InZnAsTe [Pca21, no. 29], (121) facet by ML-DFT (r2SCAN) -> surface formation energy 0.42 J m-2
AlSr2O4 [I4/mmm, no. 139], (101) facet by ML-DFT (r2SCAN) -> surface formation energy 0.97 J m-2
Cd16Be16Te31S [Imm2], (013) surface by ML-DFT (r2SCAN) -> surface formation energy 0.33 J m-2
ZnNi4Sc5 [P4/mmm, no. 123], (001) facet by ML-DFT (r2SCAN) -> surface formation energy 1.56 J m-2
Ta2O5 [C2/c], (100) surface by ML-DFT (r2SCAN) -> surface formation energy 1.06 J m-2
Pu4Te3 [I-43d, no. 220], (211) facet by ML-DFT (r2SCAN) -> surface formation energy 0.73 J m-2
NiLa2Te6 [Amm2, no. 38], (100) facet by ML-DFT (r2SCAN) -> surface formation energy 0.42 J m-2
Mg3Pt3Se2B [Fmm2], (133) surface by ML-DFT (r2SCAN) -> surface formation energy 0.70 J m-2